Estimates from a network trained on simulations for possibly hypothetical materials (not first-principles results).

We ran ML-r2SCAN on tetragonal Li2Al2Sb2O in I4/mmm, No. 139 and found that its K0 is 55 GPa.